Values estimated by a neural network for known or invented materials (not first-principles results):

We ran ML-r²SCAN on the Ti–Sn exchange defect in tetragonal Ta<sub>8</sub>Ti<sub>8</sub>ZnSn<sub>7</sub> (I4/mmm, #139) (charge: 0) and found that its energy to exchange two nearby atoms is 0.90 eV.

When the Co–La exchange defect in rhombohedral Co<sub>3</sub>LaTe<sub>6</sub> (R-3m, #166) (charge: 0) is calculated with ML-r²SCAN+rVV10, the energy to exchange two nearby atoms is 3.40 eV.